ML-r²SCAN gives a-(ZrO2)0.488(Ta2O5)0.22(HfO2)0.293 (remark: a learned potential made the glass) a low-frequency dielectric constant of 20.7.